Li₂FeTiO₄ in Cc
functional: ML-r²SCAN+U
distance to the next conduction band of its spin: 0.05 eV

WMnAu2 in P4/mmm
functional: ML-r2SCAN
formation energy with spin-orbit coupling: 0.02 eV/atom

Zn8TeSe2S5 in P1, S on Te's site
functional: ML-r²SCAN with HSE06 band edges
remark: further charges may be stable
transition level below conduction band (0/-1): 0.11 eV

TlCd₂BAs₂S₂ in P4̄2₁m
functional: ML-r2SCAN
birefringence: 0.179

MoS₂BrCl in P1̄
functional: ML-HSE06
estimated band gap with spin-orbit coupling: 2.40 eV

Ho₂O₂(CS₂) in P3̄m1
functional: ML-r2SCAN
total infrared intensity: 5747 km/mol

Na₂ScIr₃Ge₄ in P4̄m2
functional: ML-r2SCAN
plasmonic quality −ε1/ε2 at 633 nm: 0.33

La₂Mg₃In₅ in Ibam
functional: ML-r2SCAN
reflectance (550 nm): 59.1 %

Y₃Ag₄Si₄ in Immm
functional: ML-r2SCAN
states at the Fermi level: 0.224 per eV per atom

Cd₃CoAl₄O₁₀ in Cm
functional: ML-r²SCAN+U
distance to the next valence band of its spin: 0.073 eV

Ca₃FeAl₃Si₂ in P6̄2m
functional: ML-r2SCAN
hydrostatic bulk modulus: 65 GPa

RbNb₆Se₈ in P3̄
functional: ML-r²SCAN+rVV10
elastic constant (C33): 190 GPa